Task: estimate the ML-r²SCAN+rVV10 result for FrCeSe2 in R-3m.
Answer: effective mass of holes 35 m₀

Task: estimate the ML-r²SCAN+rVV10 result for CsSb4Te8WSe2 in P2.
Answer: effective mass of holes 1.71 m₀

Task: estimate the ML-r²SCAN result for Li2YBiTe in P-3m1.
Answer: effective mass of holes 0.33 m₀

Task: estimate the ML-r²SCAN+U result for Cs3Ba2UCl9 in P-3m1.
Answer: effective mass of holes 12.6 m₀

Q: What does ML-r²SCAN give for NbNdO4 in I41/amd?
A: The effective mass of holes is 2.84 m₀.

Task: estimate the ML-r²SCAN+rVV10 result for KRbLi2Sn2As4 in C2/m.
Answer: effective mass of holes 0.58 m₀

Task: estimate the ML-r²SCAN result for TeSeO4 in Cc.
Answer: effective mass of holes 2.41 m₀

Q: What does ML-r²SCAN+rVV10 give for Cs3ScInPb2Cl13 in P21/c?
A: The effective mass of holes is 1.78 m₀.

Task: estimate the ML-r²SCAN result for Y5Mo2O12 in C2/m.
Answer: effective mass of holes 8.7 m₀

Q: What does ML-r²SCAN give for Rb2LiCrO6 in I4/mmm?
A: The effective mass of holes is 8.2 m₀.

Task: estimate the ML-r²SCAN+rVV10 result for K2PdS2 in Ibam.
Answer: effective mass of holes 2.13 m₀

Task: estimate the ML-r²SCAN result for Sc2SiO5 in C2/c.
Answer: effective mass of holes 4.4 m₀

Q: What does ML-r²SCAN+rVV10 give for RbK2TlBr4 in P2/m?
A: The effective mass of holes is 3.06 m₀.

Task: estimate the ML-r²SCAN result for MgGa2GeO6 in P-1.
Answer: effective mass of holes 4.4 m₀

Task: estimate the ML-r²SCAN+rVV10 result for Tl2CeBr6 in C2/m.
Answer: effective mass of holes 1.77 m₀

Q: What does ML-r²SCAN give for Zn2SiO4 in P1?
A: The effective mass of holes is 4.8 m₀.

Task: estimate the ML-r²SCAN+rVV10 result for BaCaMnTe3 in C2.
Answer: effective mass of holes 1.65 m₀

Q: What does ML-r²SCAN+rVV10 give for BeGeS2 in Pmn21?
A: The effective mass of holes is 0.46 m₀.

Q: What does ML-r²SCAN give for Si2(HfN2)N2 in Aea2?
A: The effective mass of holes is 1.39 m₀.

Task: estimate the ML-r²SCAN result for Ca2BiCeO6 in Cmc21.
Answer: effective mass of holes 6.8 m₀

Q: What does ML-r²SCAN+U give for PbZnVO4(OH) in P212121?
A: The effective mass of holes is 2.97 m₀.

Task: estimate the ML-r²SCAN+U result for Li2FeInO4 in P2/m.
Answer: effective mass of holes 2.05 m₀

Q: What does ML-r²SCAN give for Ba3PdGe2O8 in P-3m1?
A: The effective mass of holes is 5.3 m₀.

Q: What does ML-r²SCAN+U give for Na3Mg8Fe19O38 in C2/c?
A: The effective mass of holes is 3.15 m₀.

Q: What does ML-r²SCAN+rVV10 give for Cs6P14H42Br7 in Pnma?
A: The effective mass of holes is 9.2 m₀.

Q: What does ML-r²SCAN+U give for Cs2AcMnRu2O9 in C2?
A: The effective mass of holes is 5.0 m₀.

Q: What does ML-r²SCAN+rVV10 give for C26H22Pd2F14O4Te2 in P-1?
A: The effective mass of holes is 8.9 m₀.

Task: estimate the ML-r²SCAN+U result for La2CoHfO6 in P21/c.
Answer: effective mass of holes 6.6 m₀

Q: What does ML-r²SCAN+rVV10 give for C16H18 in C2/c?
A: The effective mass of holes is 5.2 m₀.

Q: What does ML-r²SCAN give for Ca10Ag3As3Se4S7 in P1?
A: The effective mass of holes is 0.80 m₀.

Q: What does ML-r²SCAN+rVV10 give for SbI2Br3Cl6 in C2/m?
A: The effective mass of holes is 3.03 m₀.

Q: What does ML-r²SCAN+U give for Na2VO3 in P-3m1?
A: The effective mass of holes is 8.0 m₀.